Formula  Theory  Work per unit area to rigidly separate the interface [J/m2]
ZrTe2 contact to 1L-ZrNCl  ML-r2SCAN+rVV10  0.21
WSi2(110) contact to 1L-Bi2Se3  ML-r2SCAN+rVV10  1.46
Y(0001) contact to 1L-GeS  ML-r2SCAN+rVV10  4.75
Pd(110) contact to 1L-GaS  ML-r2SCAN+rVV10  1.31
Cd(0001) contact to 1L-MoSi2N4  ML-r2SCAN+rVV10  0.35
monolayer MoS2 on TiN(110)  ML-r2SCAN+rVV10  1.31
CoSi2(111) contact to 1L-MoSe2  ML-r2SCAN+rVV10  0.40
monolayer WSSe (Se side down) on ZrSiTe  ML-r2SCAN+rVV10  0.29
Nb2CS2 contact to 1L-WSSe (Se side down)  ML-r2SCAN+rVV10  0.36
monolayer MoSi2N4 on Td-WTe2  ML-r2SCAN+rVV10  0.26
NiSi2(111) contact to 1L-SnSe  ML-r2SCAN+rVV10  0.98
Bi(01-12) contact to 1L-HfSe2  ML-r2SCAN+rVV10  0.34